Rough figures, taken from calculations and perturbed at random.

What does approximate r2SCAN with HSE06 band edges give for the n-SBH of Zr2Ag on AlN(10-10) (remark: this method failed its lab check)? about 2.51 eV.
Density functional theory with approximate r2SCAN meta-GGA puts the (2+/0) thermodynamic transition level above the valence band edge for a substitutional silicon impurity at the gallium site paired with a substitutional tin impurity at the gallium site in wurtzite gallium nitride (P6_3mc) (remark: at or just beyond a band edge in HSE06) at 2.68 eV.
Note that the approximate PBE0 metastable (-/2-) thermodynamic transition level above the valence band edge for a substitutional carbon impurity at the oxygen site paired with a substitutional silicon impurity at the hafnium site in ferroelectric orthorhombic hafnium oxide is 3.92 eV.
If approximate HSE06 hybrid DFT is used for a substitutional silicon impurity at the indium site paired with a substitutional zirconium impurity at the indium site in bixbyite indium oxide (Ia-3), the resulting binding energy of the complex for Fermi level at the conduction band minimum (> 0 is attractive) is 0.3 eV.
Density functional theory with approximate HSE06 hybrid DFT puts the binding energy of the complex for neutral pair from neutral constituents (> 0 is attractive) for a substitutional oxygen impurity at the selenium site paired with a substitutional tantalum impurity at the tungsten site in 2H-tungsten diselenide at 0.3 eV.
The approximate HSE06 hybrid DFT prediction for the metastable (0/-) thermodynamic transition level above the valence band edge of a substitutional aluminum impurity at the silicon site paired with a substitutional fluorine impurity at the oxygen site in zircon-type hafnium silicate is 7.20 eV.
In approximate HSE06 hybrid DFT, the binding energy of the complex for neutral pair from neutral constituents (> 0 is attractive) associated with a substitutional aluminum impurity at the magnesium site paired with a substitutional gallium impurity at the magnesium site in rocksalt magnesium oxide is about 1.6 eV.
Next is Mn migration by the interstitial mechanism in GeO2 (P42/mnm, rutile, charge +3, unpaired electrons: 4), where approximate r2SCAN meta-GGA puts the migration energy barrier along the [0 0 1] direction at about 0.88 eV.
